A fitted model's guesses for possibly hypothetical materials (not calculations):

[ML-DD-RSH-CAM] Na2TlYF8 (Pmmm), F vacancy (remark: further charges may be stable): (+/0) thermodynamic transition level above the valence band edge = 6.66 eV
[ML-r2SCAN+rVV10] I-42d CuInSe2(101) on F-43m GaP(110) (remark: this method failed a lab check): W_sep = 0.85 J/m²
[ML-r²SCAN] Sr3Zr2C2S5N4 (C2/c), single S ↔ C site swap, charge: 0: site-exchange energy for two neighboring atoms = 4.33 eV
[ML-r²SCAN] Zr3Si2/InP(110) metal-semiconductor junction: interfacial energy = 0.03 J/m²
[ML-r²SCAN] BaCu4Sn18Rh9Pb3 (Cmcm): heat of formation = -0.32 eV/atom
[ML-r2SCAN+rVV10 with HSE06 band edges] hexagonal Ta2GaC(0001)/M'-GdTaO4(010) (remark: this method failed a lab check; 4f levels left out): barrier height ΦBn = 1.16 eV
[ML-HSE06] SrO (Fm-3m), La incorporated on the Sr sublattice (La_Sr) (remark: further charges may be stable): (0/−) thermodynamic transition level above the valence band edge = 5.02 eV
[ML-r²SCAN] crystalline NbHfC2 on amorphous Al2O3 (remark: a learned potential made the glass): rigid work of separation = 1.36 J/m²